# Learned estimates of DFT results for known or invented materials

BP [P6₃mc], substitutional C on the P site; ML-r2SCAN with HSE06 band edges (remark: further charges may be stable); acceptor level (−1/0) above Ev: 0.1 eV
Sc₂WO₆ [P4₂/mnm], substitutional Mn on the Sc site; ML-r2SCAN with HSE06 band edges (remark: further charges may be stable); acceptor level (−1/0) above Ev: 2.5 eV
Sc₂(CN₂)₃ [R3̄c], substitutional P on the N site; ML-HSE06 hybrid DFT (remark: further charges may be stable); acceptor level (−1/0) above Ev: 3.8 eV
TeSe [P1], substitutional Sb on the Se site; ML-DD-RSH-CAM (remark: further charges may be stable); acceptor level (−1/0) above Ev: 0.1 eV
CsBiF₄ [Pnma], F self-interstitial; ML-r2SCAN with HSE06 band edges (remark: further charges may be stable); acceptor level (−1/0) above Ev: 1.5 eV
Cd₄SeS₃ [Pmn2₁], substitutional Nd on the Cd site; ML-r2SCAN+rVV10 with HSE06 band edges (remark: further charges may be stable; 4f levels left out); acceptor level (−1/0) above Ev: 2.3 eV
SrO₃ [Aea2], substitutional N on the O site; ML-HSE06 hybrid DFT (remark: further charges may be stable); acceptor level (−1/0) above Ev: 3.1 eV
Sr₃B₂As₄ [C2/c], As on the B site; ML-r2SCAN+rVV10 with HSE06 band edges (remark: further charges may be stable); acceptor level (−1/0) above Ev: 1.2 eV